Si18H22I2N2Cl7 (space group #5) / ML-r²SCAN+rVV10 / conduction-band effective mass 3 mₑ
Sr6LiGeP3 (space group #20) / ML-r²SCANh / static k value 18
In0.3125Al0.125Ga0.5625N/In0.0625Al0.1875Ga0.75N heterojunction, pseudomorphic on GaN(0001) / ML-HSE06+SOC (remark: this method failed a lab check) / valence-band edge of the first layer above that of the second layer 0.3 eV
SnH3CPO3 (space group #14), C_{i} defect / ML-DD-RSH-CAM (remark: further charges may be stable) / charge-state transition level (0/-1) referenced to the VBM 3.7 eV
LiAlSe2 (space group #122), neutral V_{Se} defect, Se-rich / ML-r²SCAN / formation energy E_f 3.8 eV
amorphous Zr44La32Si14Hf10 oxide / ML-r²SCAN+rVV10 (remark: a learned potential made the glass) / density ρ 5.8 g/cc
Sn (space group #166), dilute limit of Ba doping / ML-r²SCAN+rVV10 / ΔH_sol (elemental solute reference) -0.6 eV
Mg3In2O6 (space group #4), neutral V_{O} defect, O-rich / ML-r²SCAN / formation energy E_f 4.6 eV
Cd2AgBiS4 (space group #42), vanadium on the Cd site / ML-r²SCAN with HSE06 band edges (remark: further charges may be stable) / charge-state transition level (+1/0) referenced to the VBM 1.2 eV
Y5Si6 (space group #65) / ML-r²SCAN (remark: without LO-TO splitting) / maximum zone-center phonon frequency (no LO-TO splitting) 434 cm⁻¹
Pt3Os on amorphous SiO2 / ML-r²SCAN (remark: a learned potential made the glass) / unrelaxed W_ad 0.4 J m-2
Hg2CdTe3 (space group #9), H_{i} defect / an ML model of the study of a defect (r²SCAN+rVV10, against HSE06's band edges) (remark: further charges may be stable) / E_f(defect) at E_F = (E_V + E_C)/2 for the most favorable chemical potentials 1.3 eV
Al4S4I9Br3N4 (space group #166), H_{i} defect, in the growth environment that most promotes this defect / ML-r²SCAN with HSE06 band edges (remark: further charges may be stable) / formation energy ΔE_f with the Fermi level at the center of the bandgap 1.1 eV
amorphous Al51Si27B22 oxynitride with 41% N / ML-r²SCAN with HSE06's shift (remark: a learned potential made the glass; this method failed a lab check) / predicted Tauc band gap 5.1 eV
Ra3Sr3Pb2F16 (space group I4/mmm) / ML-r²SCAN / ε_inf 2.5
GaP(100)–Re2P interface / ML-r²SCAN / interfacial energy 1.5 J m-2